formula & functional & remark & hole barrier from the first layer into the second [eV] \\
\hline
interface of AlGaAs (93.75% Al) with InAs, (001) orientation, at the in-plane lattice constant of InP & ML-HSE06 with spin–orbit coupling & this method failed a lab check & -0.49 \\
interface of MgSe with AlSb, (001) orientation, at the in-plane lattice constant of In$_{0.5625}$Ga$_{0.4375}$As & ML-HSE06 with spin–orbit coupling & this method failed a lab check & -2.42 \\
InSb/InAs0.375P0.625 on In0.625Al0.375As(001) & ML-HSE06 with spin–orbit coupling & this method failed a lab check & 1.33 \\
interface of InGaAs (31.25% In) with In$_{0.625}$Ga$_{0.375}$As$_{0.4375}$P$_{0.5625}$, (001) orientation, at the in-plane lattice constant of GaP$_{0.8125}$Sb$_{0.1875}$ & ML-HSE06 with spin–orbit coupling & this method failed a lab check & 0.24 \\
interface of HgCdS (6.25% Hg) with InGaAs (25% In), (001) orientation, at the in-plane lattice constant of InP & ML-HSE06 with spin–orbit coupling & this method failed a lab check & -1.36 \\
interface of In$_{0.625}$Al$_{0.0625}$Ga$_{0.3125}$P with In$_{0.125}$Al$_{0.75}$Ga$_{0.125}$As, (001) orientation, at the in-plane lattice constant of GaAs & ML-HSE06 with spin–orbit coupling & this method failed a lab check & -0.12 \\
In0.5625Al0.4375As/In0.125Al0.6875Ga0.1875Sb on InAs(001) & ML-HSE06 with spin–orbit coupling & this method failed a lab check & -0.52 \\
In0.125Ga0.875As0.25Sb0.75/Al0.125Ga0.875Sb on GaSb(001) & ML-HSE06 with spin–orbit coupling & this method failed a lab check & 0.00 \\
MgS0.4375Se0.5625/Hg0.1875Cd0.125Mg0.6875Se on Al0.9375Ga0.0625As(110) & ML-HSE06 with spin–orbit coupling & this method failed a lab check & -0.83 \\
interface of In$_{0.0625}$Al$_{0.3125}$Ga$_{0.625}$P with GaAsP (18.75% P), (001) orientation, at the in-plane lattice constant of GaAs & ML-HSE06 with spin–orbit coupling & this method failed a lab check & -0.44 \\
In0.75Ga0.25As/In0.5625Ga0.4375P on InP(001) & ML-HSE06 with spin–orbit coupling & this method failed a lab check & 0.34 \\
interface of SiGe (87.5% Ge) with SiGe (93.75% Ge), (110) orientation, at the in-plane lattice constant of Ge & ML-HSE06 with spin–orbit coupling & this method failed a lab check & -0.04 \\
interface of In$_{0.3125}$Ga$_{0.6875}$As$_{0.375}$P$_{0.625}$ with In$_{0.1875}$Al$_{0.8125}$As$_{0.25}$P$_{0.75}$, (001) orientation, at the in-plane lattice constant of InP & ML-HSE06 with spin–orbit coupling & this method failed a lab check & 0.42 \\
interface of Al$_{0.375}$Ga$_{0.625}$As$_{0.0625}$P$_{0.9375}$ with Al$_{0.375}$Ga$_{0.625}$As$_{0.625}$Sb$_{0.375}$, (001) orientation, at the in-plane lattice constant of GaAs & ML-HSE06 with spin–orbit coupling & this method failed a lab check & -0.88 \\
interface of Al$_{0.5625}$Ga$_{0.4375}$As$_{0.625}$P$_{0.375}$ with SiGe (3.125% Ge), (001) orientation, at the in-plane lattice constant of Si & ML-HSE06 with spin–orbit coupling & this method failed a lab check & -0.02 \\
interface of CdTe with Cd$_{0.375}$Mg$_{0.625}$S$_{0.375}$Te$_{0.625}$, (001) orientation, at the in-plane lattice constant of CdTe & ML-HSE06 with spin–orbit coupling & this method failed a lab check & 0.40 \\